ML estimates (not first-principles results)

compound; space group; theory; result
tetragonal Zr2Ni2Sn; P4/mbm, tetragonal; ML-r²SCAN; ΔH_f -0.56 eV/atom
tetragonal Y3Sn2BiTe8; P41, tetragonal; ML-HSE06; estimated E_gap 1.25 eV